Estimated by a model fitted to DFT

Cu (110) [Fm-3m] on NdTe (100) [Fm-3m] / ML-r²SCAN+rVV10 / work of separation 1.71 J/m²
P6/mmm BaAg5(0001) on Fm-3m NiSi2(111) / ML-r²SCAN+rVV10 / work of separation 1.89 J/m²
PtSn<sub>2</sub> (110) [Fm-3m] on SnO<sub>2</sub> (110) [P4<sub>2</sub>/mnm] / ML-r²SCAN+rVV10 (remark: this method failed a lab check: work of separation) / work of separation 0.96 J/m²
TaNi<sub>3</sub> (001) [Pmmn] on TlAgTe (001) [Pnma] / ML-r²SCAN+rVV10 (remark: this method failed a lab check: work of separation) / work of separation 2.06 J/m²
R-3 Mo3Te4(10-11) on Pnma IrSi(011) / ML-r²SCAN+rVV10 / work of separation 1.05 J/m²
TaMoN (001) [P4/nmm] on Cu (100) [Fm-3m] / ML-r²SCAN+rVV10 / work of separation 2.05 J/m²
ScRh<sub>3</sub> (100) [Pm-3m] on CaI<sub>2</sub> (0001) [P-3m1] / ML-r²SCAN+rVV10 (remark: this method failed a lab check: work of separation) / work of separation 0.63 J/m²
V-terminated V<sub>2</sub>AlC (0001)/Mg (0001) interface / ML-r²SCAN+rVV10 (remark: this method has passed no lab check, and failed one on pairs that react) / work of separation 2.74 J/m²
Cu (100) [Fm-3m] on ZrRh<sub>3</sub> (100) [Pm-3m] / ML-r²SCAN+rVV10 / work of separation 3.83 J/m²
P6/mmm MgB2(10-11) on Pnma Ru2Si(010) / ML-r²SCAN+rVV10 / work of separation 3.55 J/m²
ThIr<sub>5</sub> (10-10) [P6/mmm] on ZrSe<sub>2</sub> (0001) [P-3m1] / ML-r²SCAN+rVV10 (remark: this method failed a lab check: work of separation) / work of separation 1.93 J/m²
Pbcn CaNb2O6(010) on Fm-3m ZrO2(110) / ML-r²SCAN+rVV10 / work of separation 1.96 J/m²
Ba<sub>2</sub>Nb<sub>5</sub>O<sub>9</sub> (001) [P4/mmm] on Ba<sub>2</sub>In<sub>2</sub>O<sub>5</sub> (100) [Ima2] / ML-r²SCAN+rVV10 (remark: this method failed a lab check: work of separation) / work of separation 2.07 J/m²
Hf (10-11) [P6<sub>3</sub>/mmc] on PtS<sub>2</sub> (0001) [P-3m1] / ML-r²SCAN+rVV10 (remark: this method failed a lab check: work of separation) / work of separation 3.31 J/m²
SmRh (111) [Pm-3m] on CaTi<sub>2</sub>O<sub>4</sub> (001) [Cmcm] / ML-r²SCAN+rVV10 / work of separation 2.41 J/m²
SrCl<sub>2</sub> (111) [Fm-3m] on RbH (100) [Fm-3m] / ML-r²SCAN+rVV10 / work of separation 0.21 J/m²